Machine-learning estimates for materials that may not exist (not calculations)

Ag4Ru4O13 [R-3m] by ML-r2SCAN meta-GGA → cohesive energy Ec including the spin-orbit interaction 4.26 eV atom⁻¹
sodium tellurate(IV) [P21/c], at 300 kelvin by ML-r2SCAN meta-GGA → phonon thermal conductivity 1.91 W m-1 K-1
InFe3CoPt4Rh3 [Cm] by ML-r2SCAN meta-GGA → perceptual lightness L* 83.2
Ir2Nb3Hf3I14 [Pnma] by ML-r2SCAN+rVV10 → splitting between the lowest CB and the next like-spin CB 0.02 eV
CsMgF3 [Pm-3m] by ML-r2SCAN meta-GGA → maximum phonon frequency 464 cm-1
BaIn5Ir7 [Cmcm] by ML-r2SCAN meta-GGA → reflectivity (650 nm) 57.9 %
Mn2RuY3 [Cmmm] by ML-r2SCAN meta-GGA → reflectivity (650 nm) 51.5 %
ZnPt4Gd2Sb3 [P-4m2] by ML-r2SCAN meta-GGA → interband part of Im ε(ω) at a photon energy of 3 eV 11.7
FrIO4 [I41/a], at 300 kelvin by ML-r2SCAN meta-GGA → heat-capacity-weighted anharmonic linewidth (% of frequency) 5.94
SnNb4Se8 [P63/mmc], neutral Nb monovacancy (VNb), Nb-rich by ML-r2SCAN meta-GGA → unrelaxed formation energy E_f 4.39 eV
MnGaAu2Te4 [I-4] by ML-r2SCAN+rVV10 → elastic stiffness C66 18.3 GPa
P12SeS8 [P21/m] by ML-r2SCAN+D4 → Young's modulus 14.8 GPa
Cu(001) on TiN(110) (rock salt structure) by ML-r2SCAN+rVV10 (remark: this method failed a lab check) → work of adhesion Wad (at most 2γ_metal) 2.79 J/m^2
Li12Ag3Pd [P4/mmm] by ML-r2SCAN meta-GGA → interband part of Im ε(ω) at a photon energy of 2 eV 2.68
LaPtP [I41md] by ML-r2SCAN meta-GGA → reflectivity (633 nm) 42.6 %
Zn10Co2Y [Cmcm] by ML-r2SCAN meta-GGA → figure of merit ρ0λ 24.1 ×10⁻¹⁶ Ω m²